Estimates for ideal, clean interfaces

Cd(0001) [P63/mmc]/Pt6Si5(001) [P21/m] stack / surrogate r²SCAN+rVV10 / interface separation energy: 2.1 J m⁻²
PbZrO3(100) [Pbam]/Rb2Se(110) [Fm-3m] stack / surrogate r²SCAN+rVV10 / interface separation energy: 0.8 J m⁻²
VB2(10-12) [P6/mmm]/VRh3(100) [Pm-3m] stack / surrogate r²SCAN+rVV10 / interface separation energy: 5.2 J m⁻²
TaSi2(0001) [P6422]/CdAs2(100) [I4122] stack / surrogate r²SCAN+rVV10 (remark: this method failed a lab check: work of separation) / interface separation energy: 1.6 J m⁻²